| Crystal | Space group | Theory | Static dielectric constant |
|---|---|---|---|
| orthorhombic CsPO3 | P212121 | ML-r2SCAN meta-GGA | 6.17 |
| triclinic C6H6B2O4F2 | P-1 | ML-r2SCAN and r2SCAN+rVV10 | 3.73 |
| Tl2Ti3O7 | P62 | ML-r2SCAN meta-GGA | 42.9 |
| trigonal Y4ScBeFe2O8 | P-3m1 | ML-r2SCAN meta-GGA | 19.3 |
| orthorhombic AgHI2 | Immm | ML-r2SCANh | 12.7 |
| cubic PtPo3O8 | Ia-3 | ML-HSEsol | 28.7 |
| Cu7MgGe8O24 | P2/m | ML-r2SCAN and HSE06 | 6.7 |
| Sc3InS6 | P21212 | ML-r2SCAN meta-GGA | 23.1 |
| tetragonal Sr2CaGe2O7 | P-421m | ML-r2SCAN meta-GGA | 10.3 |
| BaLi3Nb3S3O19 | P212121 | ML-r2SCAN meta-GGA | 13.6 |
| Li4O(O2) | Pnma | ML-r2SCAN meta-GGA | 9.5 |
| triclinic SrCu2(PO4)2 | P-1 | ML-r2SCAN and HSE06 | 7.8 |
| monoclinic Ga7BSe20 | Cm | ML-r2SCAN meta-GGA | 15.1 |
| orthorhombic BeSeO3·H2O | P212121 | ML-r2SCAN meta-GGA | 5.66 |
| Sr4Zr3O10 | Pbca | ML-r2SCAN meta-GGA | 32.9 |
| triclinic MnGe2Se3S3 | P-1 | ML-r2SCAN meta-GGA | 11.8 |
| monoclinic YSn2TaN4 | C2/c | ML-r2SCAN meta-GGA | 43.5 |
| monoclinic ScSb3S6 | P21/m | ML-r2SCAN and r2SCAN+rVV10 | 37.5 |
| rhombohedral Ba2ZnMoO6 | R3 | ML-r2SCAN meta-GGA | 29.7 |
| Ba2CuTa3O10 | P4/mmm | ML-r2SCAN meta-GGA | 66 |
| Li4Ag4Te2Se3S3 | P6422 | ML-r2SCAN meta-GGA | 16.6 |
| monoclinic ZnSi2O5 | Pc | ML-r2SCANh | 4.49 |
| triclinic Ba3TeS5 | P-1 | ML-HSE06+D3 | 15.2 |
| tetragonal RhNbO4 | I41md | ML-r2SCAN meta-GGA | 41.8 |
| monoclinic ZnInGaTe2Se2 | C2 | ML-r2SCAN and r2SCAN+rVV10 | 11.0 |
| triclinic TeSeO5 | P-1 | ML-r2SCAN meta-GGA | 20.9 |
| monoclinic Ba4Ca2YAgHf8O24 | Pm | ML-r2SCANh | 38.8 |
| orthorhombic InFeO3 | Pnma | ML-r2SCAN+U and HSE06 | 29.0 |
| tetragonal Ba2NiGe2O7 | P-421m | ML-r2SCAN and HSE06 | 8.9 |
| orthorhombic Rb3F5 | Pnma | ML-r2SCAN0 | 6.9 |
| monoclinic KLaGeS4 | P21 | ML-r2SCAN+rVV10 and PBEsol+U | 10.8 |
| monoclinic Li2Zr6CSe2S13 | C2/c | ML-r2SCAN and r2SCAN+rVV10 | 14.8 |